Estimated by a model fitted to DFT

surrogate HSE06 predicts that a nearest-neighbor pair of substitutional Ca on the Y sublattice and a C_Y substitution in bixbyite Y2O3 has an energy lowering upon pairing, C_Y(+2) + Ca_Y(-1) → C_Y–Ca_Y(+1) of 1 eV.

estimated HSE06 gives Na hopping via vacancies in BN (F-43m) (zinc-blende, on B's site, paired with a vacancy of B, charge -5) an energy barrier for diffusion (excluding formation) of 3.42 eV.